Learned estimates of DFT results for known or invented materials (not simulated directly)

Task: estimate the ML-r2SCAN result for tetragonal CuIn3P2Se2 (P-4m2).
Answer: largest phonon frequency in the Brillouin zone 336 cm-1